Estimated by a model fitted to DFT

compound	functional	remark	work of separation per unit area [J/m²]
In(110) [I4/mmm]/Pd₂Ge(101̄0) [P6̄2m] stack	ML-r2SCAN+rVV10	-	2.5
VNi₃(112) [I4/mmm]/TiGe₂(010) [Fddd] stack	ML-r2SCAN+rVV10	-	3.5
P63/mmc Be(0001) on Fm-3m MgS(100)	ML-r2SCAN+rVV10	this method failed a lab check: work of separation	0.4
Hf₂Ge(211) [I4/mcm]/Zr₂Se(010) [Pnnm] stack	ML-r2SCAN+rVV10	-	3.1